Machine-learning estimates, not calculations

We ran ML-r2SCAN+rVV10 on a Ti$_3$AlC$_2$ (0001)/BaAgP (0001) junction (remark: this method failed a lab check: work of separation) and found that its work of separation is 0.8 J/m².
We ran ML-r2SCAN+rVV10 on a Ta$_2$B (001)/Pd (111) junction and found that its work of separation is 5.4 J/m².
When a MoC (10$\bar{1}$0)/YCu$_5$ (10$\bar{1}$0) junction is calculated with ML-r2SCAN+rVV10, the work of separation is 3.8 J/m².
We ran ML-r2SCAN+rVV10 on R-3m LiPb(10-11) on Cmcm AgCuS(010) (remark: this method failed a lab check: work of separation) and found that its work of separation is 1.3 J/m².
We ran ML-r2SCAN+rVV10 on Fd-3m LaRh2(110) on R-3m NaHF2(11-20) (remark: this method failed a lab check: work of separation) and found that its work of separation is 0.7 J/m².
When a Pd$_5$B$_2$ (100)/HfS$_2$ (0001) junction is calculated with ML-r2SCAN+rVV10 (remark: this method failed a lab check: work of separation), the work of separation is 1.2 J/m².
We ran ML-r2SCAN+rVV10 on a Ti$_2$AlN (0001)/AuZn (100) junction and found that its work of separation is 3.8 J/m².
We ran ML-r2SCAN+rVV10 on a trigonal SiO$_2$ (01$\bar{1}$1)/Ba$_2$ZnBi$_2$ (010) junction and found that its work of separation is 1 J/m².
When a HfSi$_2$ (010)/Cr (100) junction is calculated with ML-r2SCAN+rVV10, the work of separation is 4 J/m².
When the Ni (001)/ruthenium diboride-structured RuB$_2$ (110) interface is calculated with ML-r2SCAN+rVV10 (remark: this method has passed no lab check, and failed one on pairs that react), the work of separation is 4.5 J/m².
We ran ML-r2SCAN+rVV10 on a LuMg (111)/Li (110) junction and found that its work of separation is 1.4 J/m².
We ran ML-r2SCAN+rVV10 on P4/mbm YB4(100) on P-62m CaAgAs(0001) (remark: this method failed a lab check: work of separation) and found that its work of separation is 1.8 J/m².
When P63/mmc Ru(0001) on P63/mmc Ti3AlC2(0001) is calculated with ML-r2SCAN+rVV10, the work of separation is 5.5 J/m².
When I4/mmm NbPd3(001) on I-42d ZnGeP2(110) is calculated with ML-r2SCAN+rVV10 (remark: this method failed a lab check: work of separation), the work of separation is 3 J/m².
We ran ML-r2SCAN+rVV10 on P4/mmm TiAl(001) on P63mc InN(11-20) (remark: this method failed a lab check: work of separation) and found that its work of separation is 4.6 J/m².
When the Cr (110)/calcite-structured MgCO$_3$ (10$\bar{1}$4) interface is calculated with ML-r2SCAN+rVV10 (remark: this method failed a lab check: a work of adhesion's change between two substrates), the work of separation is 0.7 J/m².
When a PtAl (110)/Rh (100) junction is calculated with ML-r2SCAN+rVV10, the work of separation is 4.2 J/m².
When a hexagonal NbN (10$\bar{1}$0)/cubic CdSe (110) junction is calculated with ML-r2SCAN+rVV10 (remark: this method failed a lab check: work of separation), the work of separation is 0.6 J/m².
When Pm-3m RuAl(111) on I4/m Ti5Te4(110) is calculated with ML-r2SCAN+rVV10, the work of separation is 2.9 J/m².
When P63/mcm Hf5Si3(10-10) on Pbcn BiVO4(010) is calculated with ML-r2SCAN+rVV10 (remark: this method failed a lab check: work of separation), the work of separation is 3.2 J/m².
We ran ML-r2SCAN+rVV10 on P63/mmc Tm(10-11) on Pnma Ni3B(010) and found that its work of separation is 4.4 J/m².
When a V$_2$GaC (0001)/Ti$_2$C (100) junction is calculated with ML-r2SCAN+rVV10, the work of separation is 4.1 J/m².
When Cmcm Ta3N5(001) on P4mm BaTiO3(100) is calculated with ML-r2SCAN+rVV10, the work of separation is 1.9 J/m².
We ran ML-r2SCAN+rVV10 on Pm-3m HoMg(100) on Fm-3m Rh(110) and found that its work of separation is 4.8 J/m².
When a Mo$_3$Te$_4$ (10$\bar{1}$1)/Mo$_2$C (111) junction is calculated with ML-r2SCAN+rVV10, the work of separation is 2.3 J/m².
We ran ML-r2SCAN+rVV10 on Im-3m V(110) on Fd-3m LiGa(110) and found that its work of separation is 3.3 J/m².
We ran ML-r2SCAN+rVV10 on a NbSi$_2$ (0001)/PaIr$_3$ (100) junction and found that its work of separation is 5 J/m².
When I4/mmm Y2BiO2(001) on P63/m Si3N4(10-10) is calculated with ML-r2SCAN+rVV10 (remark: this method failed a lab check: work of separation), the work of separation is 2.7 J/m².
We ran ML-r2SCAN+rVV10 on the CuZn (110)/orthorhombic perovskite-structured LaGaO$_3$ (100) interface (remark: this method failed a lab check: a work of adhesion's change between two substrates) and found that its work of separation is 1.1 J/m².
We ran ML-r2SCAN+rVV10 on a LaZn (110)/Tm (10$\bar{1}$0) junction and found that its work of separation is 2.1 J/m².
We ran ML-r2SCAN+rVV10 on the Cu$_3$Au (111)/scheelite-structured CaWO$_4$ (001) interface (remark: this method failed a lab check: a work of adhesion's change between two substrates) and found that its work of separation is 0.5 J/m².
We ran ML-r2SCAN+rVV10 on a WS$_2$ (0001)/Si$_3$Ge (210) [diamond structure (310)] junction and found that its work of separation is 0.4 J/m².